Properties predicted by machine learning for known or invented materials (not simulated directly).

Q: What does ML-r²SCAN+rVV10 give for Sn(TeO3)2 (#6)?
A: The G-modulus is 27.7 GPa.

Q: What does ML-DFT (r2SCAN) give for Sr12O17 (P1)?
A: The G-modulus is 39.8 GPa.

Task: estimate the ML-DFT (r2SCAN) result for Sc4MgGa5 (#123).
Answer: G-modulus 35.6 GPa

Task: estimate the ML-DFT (r2SCAN) result for aluminum chloride (AlCl3) (#70).
Answer: G-modulus 16.5 GPa